Estimated by a model fitted to DFT

We ran ML-predicted HSE06 on a nearest-neighbor pair of interstitial iron and silicon in place of one carbon atom in 4H-SiC (remark: shallow levels aren't counted) and found that its +2/+1 level, VBM-referenced is 0.99 eV. When Cu on Hf's site next to Si on Hf's site in monoclinic HfO2 is calculated with ML-HSE06 (remark: shallow levels aren't counted), the ε(0/-1) above the valence band maximum is 0.99 eV.